amorphous Ti–Si–La–Ta–O (11.1 at.% Ti, 9.1 at.% Si, 7.4 at.% La, 6 at.% Ta and 66.4 at.% O) by ML-HSE06 (remark: a learned potential made the glass) → predicted Eg including tail states 4.60 eV
amorphous Si73Al18La9 oxynitride with 39% N by ML-HSE06 (remark: a learned potential made the glass) → predicted Eg including tail states 4.40 eV
amorphous GeSbTe (atomic ratio Ge:Sb:Te = 10:8:82) by ML-r2SCAN+D3 (remark: a learned potential made the glass) → predicted gap without tail states 0.88 eV
amorphous Al53Si35Y12 oxide by ML-r2SCAN (remark: a learned potential made the glass) → predicted Eg including tail states 4.47 eV